Estimated by a model fitted to DFT

Crystal & Method & Remark & W$_{sep}$ [J m⁻²] \\
\hline
Ni(111) on VSi$_{2}$(11$\bar{2}$1) & ML-estimated r²SCAN+rVV10 & this method has passed no lab check, and failed one on pairs that react & 4.78 \\